To the reader: each result here is what a machine-learned model estimates the named functional would give, not a calculation or measurement. Some random noise has been added.

Our ML-estimated HSE06 estimate of the pairwise binding energy for the 1NN complex of an extra Sc atom between lattice sites with Ta at an interstitial site in Si (remark: all defects neutral) is 1.2 eV.
Using ML-estimated HSE06, we find that the pairing energy (isolated neutral defects minus neutral pair, positive if bound) for a defect pair in germanium with the Pt_i defect next to a substitutional B atom is 1.0 eV.
The ML-estimated HSE06 value of the pair binding energy for the nearest-neighbour configuration of an extra Mn atom between lattice sites and a substitutional Pt atom in Si (Fd-3m) (remark: all defects neutral) is about 1.7 eV.
In ML-estimated HSE06, the pairwise binding energy associated with Li substituting for Ge and a single Sr atom replacing Ge side by side in Ge (remark: all defects neutral) is 2.7 eV.
For the total association energy (energy released when the vacancy and all dopants come together, all species neutral) of a cluster of one As and two Si substituted next to a vacancy in Ge, ML-estimated HSE06 yields about 1.6 eV.
For an interstitial Ru atom with a single N interstitial as its nearest neighbour in germanium, the ML-estimated HSE06 pair binding energy (energy of the isolated neutral defects minus that of the neutral pair) is 1.5 eV.
The entry for a pair of adjacent defects in SiGe comprising the Na_Si substitutional defect and the Ge monovacancy records the ML-estimated HSE06 binding energy (drop in energy from two distant neutral defects to one neutral pair) as about 2.48 eV.
In this work, the interstitial detachment energy (cost of moving the added interstitial far from the cluster, all species neutral) for the defect in germanium made by adding Al at an interstitial site to a vacancy with four Zn on neighbouring lattice sites at the ML-estimated HSE06 level is 3.4 eV.
The ML-estimated HSE06 prediction for the binding energy of Sr substituting for Si immediately neighbouring B at a site normally held by Si in SiGe, ordered as zinc blende (the real alloy is random) (remark: all defects neutral) is 0.5 eV.
Note that the ML-estimated HSE06 binding energy (cost of moving the two defects far apart, all species neutral) for one Li atom in an interstitial position immediately neighbouring a substitutional Ta atom in Ge (Fd-3m) is 0.53 eV.
The predicted binding energy (drop in energy from two distant neutral defects to one neutral pair) for a substitutional Nb atom and one F atom in place of a host Si atom side by side in silicon, using ML-estimated HSE06, is about 2.4 eV.
